Surrogate-model predictions for real and hypothetical materials:

We ran ML-r2SCAN meta-GGA on LaSi2 [C2/m] and found that its elastic constant (C13) is 46 GPa.

We ran ML-r2SCAN meta-GGA on TeSnS [Pca2$_{1}$] and found that its largest thickness coupling k2 is 5.5 %.